In4Sn3O12 (P-1), antimony dopant on a tin site (SbSn); an ML model of the study of a defect (r2SCAN, against HSE06's band edges) (remark: further charges may be stable); mid-gap defect formation energy in the most favourable chemical-potential limit: -1.96 eV